# Estimates from a network trained on simulations for materials that may not exist (not first-principles results)

Compound & Space group & Method & Remark & Result \\
\hline
Hf$_{3}$Rh$_{5}$/AlGaN$_{2}$(10-10) & - & ML-r2SCAN & - & interface energy 1.20 J/m² \\
triclinic Sm$_{2}$Y$_{2}$PdPbO$_{8}$ (122) & P-1, #2 & ML-r2SCAN & 4f levels left out & ionization potential 4.76 eV \\
amorphous Si50Al50 oxynitride with 50% N & - & ML-r2SCAN+rVV10 & a learned potential made the glass & density 2.98 g/cm³ \\
triclinic NbCo$_{6}$Ni$_{4}$Pd$_{4}$Pt$_{3}$ & P1, #1 & ML-r2SCAN & - & formation energy -0.09 eV per atom \\
Au(111) in contact with WO$_{2}$(111) (tugarinovite structure) & - & ML-r2SCAN+rVV10 & this method failed a lab check & work of separation 1.35 J/m² \\
Lu2ScO3 & Pmmn & ML-HSE06 & - & estimated band gap 0.00 eV \\
trigonal CsYMnBr$_{6}$ & P312, #149 & ML-r2SCAN+U+rVV10 & - & hole mass 9.6 m_e \\
Cu$_{2}$ZnSnSe$_{4}$(100) (I-4)/InGaN$_{2}$(100) (Pmc2$_{1}$) [wurtzite (11-20)] heterojunction & - & ML-r2SCAN+rVV10 with HSE06 band edges & - & valence offset (film less substrate) 1.01 eV \\